## Zr2Pd4GeRh3 (P-4m2)
ML-DFT-r2SCAN results
R(450 nm): 55.9 %

## BaSrTiZn2Si5 (P312)
ML-DFT-r2SCAN results
R(450 nm): 46.5 %